Estimates, from a fitted model

For each compound: ML-estimated melting point T_m [kelvin]; ML-estimated volume per atom [Å³]; ML-estimated thermal conductivity λ [W/m·K]; ML-estimated formation enthalpy [eV atom⁻¹]
NaTlCl4, 521 28 0.77 -1.2
K5In3, 709 43 6.7 -0.16
Cl4I3Pb3Tl, 676 32 0.328 -1.0
EuCs3Cl6, 968 38 0.88 -2.4
GdAs3O9, 1259 13.5 3.51 -2.0
WRu7S16, 1708 15.3 10.6 -0.66
As4Ga12Se13, 1292 24 2.60 -0.71
BBa2O3F, 1635 16.5 1.68 -3.3